Machine-learning estimates, not calculations

| Crystal | Theory | Remark | Work of separation [J/m²] |
|---|---|---|---|
| monoclinic As2Se3 (010) with a cubic CsPbBr3 (110) overlayer | ML-estimated r2SCAN+rVV10 | - | 0.25 |
| orthorhombic InGaN2 (100) [wurtzite (11-20)] with a cubic CdF2 (110) overlayer | ML-estimated r2SCAN+rVV10 | - | 1.48 |
| tetragonal ZrO2 (100) with an orthorhombic Cr3C (010) overlayer | ML-estimated r2SCAN+rVV10 | this method failed a lab check: work of separation | 2.71 |
| hexagonal AgCoO2 (0001) with a rhombohedral NaBiO3 (0001) overlayer | ML-estimated r2SCAN+rVV10 | - | 1.6 |
| cubic CuBr (111)A with a hexagonal Ti2AlC (0001) overlayer | ML-estimated r2SCAN+rVV10 | this method failed a lab check: work of separation | 2.51 |
| rhombohedral Ni3Se2 (01-12) with an orthorhombic FeB (001) overlayer | ML-estimated r2SCAN+rVV10 | - | 1.95 |
| hexagonal La (0001) with an orthorhombic ZrSi (010) overlayer | ML-estimated r2SCAN+rVV10 | - | 2.37 |
| Fm-3m LaTe(100) on P-62m Pd2Si(0001) | ML-estimated r2SCAN+rVV10 | - | 1.83 |
| rhombohedral KLaTe2 (10-14) with a tetragonal V3S (110) overlayer | ML-estimated r2SCAN+rVV10 | this method failed a lab check: work of separation | 0.92 |
| cubic NdZn (100) with a cubic Co2MnSi (110) overlayer | ML-estimated r2SCAN+rVV10 | - | 3.07 |
| hexagonal WN (0001) with a hexagonal Tb (0001) overlayer | ML-estimated r2SCAN+rVV10 | - | 5.21 |
| orthorhombic OsAs2 (101) with a cubic NdTe (100) overlayer | ML-estimated r2SCAN+rVV10 | this method failed a lab check: work of separation | 1.83 |